{"compound": "DyHfN2I", "space_group": "P3m1", "method": "an ML model of an independent-particle absorption spectrum (r²SCAN, shifted to G0W0's gap)", "refractive index at 589 nm": 2.61}
{"compound": "K7O2ICl2", "space_group": "I4/mmm", "method": "ML-r²SCAN+rVV10 shifted to the HSE06 gap", "refractive index at 589 nm": 1.66}
{"compound": "ZnWO3Br2", "space_group": "Cmcm", "method": "ML-r²SCAN shifted to the HSE06 gap", "refractive index at 589 nm": 2.23}
{"compound": "Ba2MgH6", "space_group": "P-3m1", "method": "ML-r²SCAN shifted to the HSE06 gap", "refractive index at 589 nm": 2.11}
{"compound": "NaPuO2(CO3)", "space_group": "P6_3/mmc", "method": "ML-r²SCAN shifted to the HSE06 gap", "refractive index at 589 nm": 1.73}
{"compound": "B2TiO5", "space_group": "Cmcm", "method": "ML-r²SCAN shifted to the HSE06 gap", "refractive index at 589 nm": 1.99}
{"compound": "Fr2Rb2Ca3Cl10", "space_group": "R3c", "method": "ML-r²SCAN+rVV10 shifted to the HSE06 gap", "refractive index at 589 nm": 1.66}
{"compound": "C5H6BrO7Cd3", "space_group": "Cmce", "method": "ML-r²SCAN+rVV10 shifted to the HSE06 gap", "refractive index at 589 nm": 1.76}
{"compound": "BaLaY3Si3O13", "space_group": "P6_3", "method": "ML-r²SCAN shifted to the HSE06 gap", "refractive index at 589 nm": 1.82}
{"compound": "Sr4Sn3VO12", "space_group": "Fmmm", "method": "ML-r²SCAN+U shifted to the HSE06 gap", "refractive index at 589 nm": 2.03}
{"compound": "Ra8Pb2Se5S5", "space_group": "P-1", "method": "ML-r²SCAN shifted to the HSE06 gap + SOC", "refractive index at 589 nm": 2.66}
{"compound": "Ga(OH)2Cl", "space_group": "P21/m", "method": "ML-r²SCAN+rVV10 shifted to the HSE06 gap", "refractive index at 589 nm": 1.73}
{"compound": "CoAl3(RhO3)4", "space_group": "C2", "method": "ML-r²SCAN shifted to the HSE06 gap", "refractive index at 589 nm": 2.65}
{"compound": "Cs2BiTe2I", "space_group": "P-3m1", "method": "ML-r²SCAN+rVV10 shifted to the HSE06 gap", "refractive index at 589 nm": 3.28}
{"compound": "Rb2Cu2HfSe4", "space_group": "C222", "method": "ML-r²SCAN+rVV10 shifted to the HSE06 gap", "refractive index at 589 nm": 2.47}
{"compound": "Na4Y2Se3S4", "space_group": "P2", "method": "an ML model of an independent-particle absorption spectrum (r²SCAN+rVV10, shifted to HSE06's gap)", "refractive index at 589 nm": 2.61}
{"compound": "C13H12ClSeO3S", "space_group": "P-1", "method": "ML-r²SCAN+rVV10 shifted to the HSE06 gap", "refractive index at 589 nm": 1.87}
{"compound": "Mn13F42", "space_group": "Pm", "method": "an ML model of an independent-particle absorption spectrum (r²SCAN, shifted to HSE06's gap)", "refractive index at 589 nm": 1.86}
{"compound": "CuSn2HgF8", "space_group": "P2_1", "method": "ML-r²SCAN+rVV10 shifted to the HSE06 gap", "refractive index at 589 nm": 1.81}
{"compound": "Na2LaVS4", "space_group": "P2/m", "method": "ML-r²SCAN shifted to the HSE06 gap", "refractive index at 589 nm": 2.54}
{"compound": "CsKPdF6", "space_group": "P3m1", "method": "ML-r²SCAN shifted to the HSE06 gap", "refractive index at 589 nm": 1.62}
{"compound": "NaMnICl2", "space_group": "P21/m", "method": "ML-r²SCAN+U+rVV10 shifted to the HSE06 gap", "refractive index at 589 nm": 1.83}
{"compound": "SrGaF5", "space_group": "P2_12_12_1", "method": "ML-r²SCAN shifted to the HSE06 gap", "refractive index at 589 nm": 1.47}
{"compound": "C12H13CdClO6S2", "space_group": "P2_1", "method": "ML-r²SCAN+rVV10 shifted to the HSE06 gap", "refractive index at 589 nm": 1.82}